Estimates for ideal, clean interfaces

Pnma Pd3B(110) on P21/m Ta2Se3(10-1); ML-r²SCAN+rVV10; interfacial work of separation 1.09 J m-2
trigonal Nd2O2S(0001)/hexagonal WSe2(0001) interface; ML-r²SCAN+rVV10; interfacial work of separation 0.33 J m-2